Estimates, from a fitted model

For each compound: ML-estimated Debye temperature Θ_D [K]; ML-estimated shear modulus [GPa]; ML-estimated total thermal conductivity [W m⁻¹ K⁻¹]; ML-estimated ΔH_f [eV/atom]
Gd10Al3Cr intermetallic: 208 26 2.5 -0.25
Ti0.858Al0.564Si0.564Ni0.016: 607 90 21 -0.63
CoGeSe: 431 80 6.9 -0.32
Fe3Bi14 intermetallic: 125 16 3.5 0.08
Pr0.9506Er0.0294Sb0.81Te1.21: 218 31 7.7 -1.4
BaCu3Ru4O12 (barium copper ruthenium oxide) (Im-3): 475 76 5.4 -1.3
Zr3Si3Pd4: 353 79 11 -1.0
Co8IrS8 (cobalt iridium sulfide): 396 62 6.5 -0.50
SbSnCu2: 242 32 50 -0.03
AlIn5 intermetallic: 132 7.8 72 -0.02
Sb3Pt: 243 47 5.4 -0.41
DySn2Pt intermetallic (P6_3/mmc): 224 37 18 -0.9
WTe1.52Se0.48: 165 25 8 -0.25
YNi3B (yttrium nickel boride): 406 74 24 -0.50
Sr3TbAl2P5 (strontium terbium aluminum phosphide): 321 35 1.5 -1.2
Ga0.934Fe0.156Cu0.6825Pd0.2275 intermetallic: 314 49 22 -0.26
Nb0.7Zr0.3: 210 24 15 -0.05
Ti2.3Ni2Sn0.7 intermetallic: 371 65 6.1 -0.47
Fe5Si6Pd6Pt6: 261 54 11 -0.52
Zr0.049Ta0.931Ti0.98V0.04C2: 688 220 26 -0.9
ordered Ba1.5Ca1.5Bi2: 168 17 1.2 -1.1
V2.8Mn0.2Sb2 (vanadium manganese antimonide) (R-3m): 267 47 2.9 -0.26
MnVSiRu: 566 140 16 -0.50
KFe2Ge2 (potassium iron germanide): 266 27 3.3 -0.12